Surrogate-model predictions

Compound, Symmetry, System, Theory, Remark, Result
baddeleyite (ZrO₂), -, pair made of zirconium-site titanium and zirconium-site tungsten (TiZr–WZr), estimated HSE06 hybrid DFT, shallow levels aren't counted, transition level above valence band (-1/-2) 4.93 eV
Ge-I, -, pair made of substitutional bromine and substitutional vanadium, surrogate HSE06 hybrid DFT, shallow levels aren't counted, transition level above valence band (+1/0) 0.5 eV
diamond cubic Si, -, pair made of substitutional palladium and substitutional selenium (PdSi–SeSi), estimated HSE06 hybrid DFT, shallow levels aren't counted, transition level above valence band (+2/+1) 0.26 eV
monoclinic HfO₂, -, pair made of a missing hafnium atom and a nitrogen interstitial (V(Hf)–Nᵢ), ML-HSE06 hybrid DFT, shallow levels aren't counted, transition level above valence band (+3/+1) 0.93 eV
HfZrO4, Pc, "As on Hf's site next to a vacancy of Zr, an ordered alloy", ML-predicted HSE06 hybrid DFT, shallow levels aren't counted, transition level above valence band (+1/0) 1.36 eV
rutile SnO2, P42/mnm, Al on Sn's site next to S on O's site, ML-HSE06 hybrid DFT, shallow levels aren't counted, transition level above valence band (+3/+1) 1.43 eV
beta-Si₃N₄, P6₃/m, pair made of silicon-site boron and silicon-site tin (BSi–SnSi), ML-predicted HSE06 hybrid DFT, shallow levels aren't counted, transition level above valence band (-1/-3) 4.69 eV
2H-AlN, -, pair made of aluminum-site calcium and aluminum-site manganese (CaAl–MnAl), estimated HSE06 hybrid DFT, shallow levels aren't counted, transition level above valence band (0/-1) 1.86 eV
α-quartz SiO₂, P3₂21, pair made of silicon-site aluminum and oxygen-site tellurium (AlSi–TeO), estimated HSE06 hybrid DFT, shallow levels aren't counted, transition level above valence band (0/-1) 3.54 eV
InGaZnO₄, P2/m, "pair made of oxygen-site nitrogen and zinc-site scandium (NO–ScZn), chemically ordered alloy", estimated HSE06 hybrid DFT, shallow levels aren't counted, transition level above valence band (+6/+5) 0.1 eV
wurtzite GaN, -, pair made of gallium-site manganese and gallium-site yttrium (MnGa–YGa), ML-predicted HSE06 hybrid DFT, shallow levels aren't counted, transition level above valence band (+1/0) 0.88 eV
α-quartz GeO₂, P3₁21, pair made of germanium-site silver and germanium-site silicon (AgGe–SiGe), estimated HSE06 hybrid DFT, shallow levels aren't counted, transition level above valence band (0/-1) 1.72 eV
monoclinic Ga₂O₃, -, pair made of gallium-site beryllium and a vanadium interstitial, ML-estimated HSE06 hybrid DFT, shallow levels aren't counted, transition level above valence band (+1/0) 3.76 eV
fluorite CaF₂, -, pair made of fluorine-site chlorine and a fluorine antisite on the calcium site (ClF–FCa), estimated HSE06 hybrid DFT, shallow levels aren't counted, transition level above valence band (+3/+2) 1.76 eV
ZB InP, -, pair made of indium-site arsenic and phosphorus-site gallium (AsIn–GaP), ML-predicted HSE06 hybrid DFT, shallow levels aren't counted, transition level above valence band (+2/+1) 0.25 eV
sinoite (Si₂N₂O), -, pair made of a nitrogen antisite on the oxygen site and silicon-site niobium (NO–NbSi), ML-estimated HSE06 hybrid DFT, shallow levels aren't counted, transition level above valence band (+1/0) 0.81 eV